Estimated by a model fitted to DFT

## Im-3m Na(111) on Fm-3m Au(100)
ML-r2SCAN+rVV10 results
work of separation: 1.75 J/m2

## ZrSi2-type HfGe₂ (001) grown on chalcopyrite AgAlTe₂ (110)
ML-r2SCAN+rVV10 results
remark: this method failed a lab check: work of separation
work of separation: 0.83 J/m2

## orthorhombic Ru₂Si (100) grown on orthorhombic Bi₂GeO₅ (100)
ML-r2SCAN+rVV10 results
remark: this method failed a lab check: work of separation
work of separation: 2.67 J/m2

## Ca(111) on SnO2(101) (rutile structure)
ML-r2SCAN+rVV10 results
remark: this method failed a lab check: a work of adhesion's change between two substrates
work of separation: 4.07 J/m2

## fcc Cu (100) grown on antiperovskite K₃AuO (110)
ML-r2SCAN+rVV10 results
remark: this method failed a lab check: work of separation
work of separation: 0.55 J/m2

## orthorhombic YFeO₃ (110) grown on perovskite GdScO₃ (110)
ML-r2SCAN+rVV10 results
work of separation: 3.96 J/m2

## C15 ZrW₂ (100) grown on orthorhombic HfSi₂ (010)
ML-r2SCAN+rVV10 results
work of separation: 5.25 J/m2

## rock-salt TbTe (100) grown on hexagonal LiPd (101̄0)
ML-r2SCAN+rVV10 results
work of separation: 1.9 J/m2

## hexagonal YB₂ (101̄1) grown on cubic ScS (100)
ML-r2SCAN+rVV10 results
work of separation: 1.39 J/m2

## tetragonal CuGaS₂ (101) grown on monoclinic LuNbO₄ (221̄)
ML-r2SCAN+rVV10 results
work of separation: 0.62 J/m2

## cubic NiAl (110) grown on orthorhombic BaMgF₄ (010)
ML-r2SCAN+rVV10 results
remark: this method failed a lab check: work of separation
work of separation: 0.67 J/m2

## antifluorite Mg₂Si (110) grown on orthorhombic Ag₂GeS₃ (110)
ML-r2SCAN+rVV10 results
work of separation: 1.34 J/m2